According to ML-DFT (r2SCAN), TeMo6P5S (space group R3m, rhombohedral) has a predicted Eg of 0.00 eV. According to ML-r²SCAN+rVV10, NaCaIn2S4 (space group Imma, orthorhombic) has a predicted Eg of 0.00 eV. At the ML-DFT (r2SCAN) level, BaGa2O4 (space group Pna21) shows a predicted Eg of 3.82 eV. According to ML-DFT (r2SCAN), Ba2Bi (space group I-42d) has a predicted Eg of 0.00 eV.